ML estimates for materials that may not exist

- SrSnxTi1−xO3 (x = 0.5)/sodium antimonate heterojunction, (001) orientation, at the in-plane lattice constant of NdGaO3: an ML model of a dielectric-dependent hybrid + spin-orbit coupling (remark: this method failed a lab check) hole barrier from the first layer into the second 0.60 eV
- β-Al0.75In0.5Ga0.75O3/β-(AlxGa1−x)2O3 (x = 0.375) heterojunction, (010) orientation, at the in-plane lattice constant of β-Al0.25Ga1.75O3: an ML model of a dielectric-dependent hybrid + spin-orbit coupling (remark: this method failed a lab check) hole barrier from the first layer into the second 0.05 eV
- LaxBi1−xScO3 (x = 0.5)/calcium stannate heterojunction, (001) orientation, at the in-plane lattice constant of BaZr0.75Ti0.25O3: an ML model of a dielectric-dependent hybrid + spin-orbit coupling (remark: this method failed a lab check) hole barrier from the first layer into the second 1.31 eV
- Sr0.5Pb0.5HfO3/BaSn0.75Ge0.25O3 on NdScO3(001): an ML model of a dielectric-dependent hybrid + spin-orbit coupling (remark: this method failed a lab check) hole barrier from the first layer into the second 1.27 eV
- β-Al0.5In0.5GaO3/β-Al1.25Ga0.75O3 on β-Al0.25Ga1.75O3(010): an ML model of a dielectric-dependent hybrid + spin-orbit coupling (remark: this method failed a lab check) hole barrier from the first layer into the second 0.31 eV
- SrHfxSn1−xO3 (x = 0.75)/PbHfxSn1−xO3 (x = 0.25) heterojunction, (001) orientation, at the in-plane lattice constant of BaZr0.25Ti0.75O3: an ML model of a dielectric-dependent hybrid + spin-orbit coupling (remark: this method failed a lab check) hole barrier from the first layer into the second -1.07 eV
- silver tantalate/SrxPb1−xSnO3 (x = 0.5) heterojunction, (001) orientation, at the in-plane lattice constant of LaScO3: an ML model of a dielectric-dependent hybrid + spin-orbit coupling (remark: this method failed a lab check) hole barrier from the first layer into the second 0.08 eV
- Sr0.5Ca0.5Hf0.25Sn0.75O3/Ba0.5Sr0.5Zr0.75Sn0.25O3 on LaAl0.25Sc0.75O3(001): an ML model of a dielectric-dependent hybrid + spin-orbit coupling (remark: this method failed a lab check) hole barrier from the first layer into the second -0.11 eV
- PbTiO3/K0.5Ag0.5NbO3 on KNbO3(001): an ML model of a dielectric-dependent hybrid + spin-orbit coupling (remark: this method failed a lab check) hole barrier from the first layer into the second 0.70 eV
- Sr0.5Pb0.5Zr0.75Hf0.25O3/KxNa1−xSbO3 (x = 0.5) heterojunction, (001) orientation, at the in-plane lattice constant of LaAlO3: an ML model of a dielectric-dependent hybrid + spin-orbit coupling (remark: this method failed a lab check) hole barrier from the first layer into the second 1.91 eV
- strontium titanate/LaxY1−xLuO3 (x = 0.5) heterojunction, (001) orientation, at the in-plane lattice constant of SrTiO3: an ML model of a dielectric-dependent hybrid + spin-orbit coupling (remark: this method failed a lab check) hole barrier from the first layer into the second -0.29 eV
- β-Al0.25In0.25Ga1.5O3/β-Al1.5In0.25Ga0.25O3 heterojunction, (001) orientation, at the in-plane lattice constant of β-Al0.75Ga1.25O3: an ML model of a dielectric-dependent hybrid + spin-orbit coupling (remark: this method failed a lab check) hole barrier from the first layer into the second 0.32 eV